Surrogate-model predictions

hexagonal CrSb(10-10)/rhombohedral Cs2O(0001) interface by surrogate r2SCAN+rVV10 (remark: this method failed a lab check: work of separation) => work of separation W_sep 0.5 J/m2
hexagonal HfB2(10-11)/cubic FeRh(110) interface by surrogate r2SCAN+rVV10 => work of separation W_sep 4.6 J/m2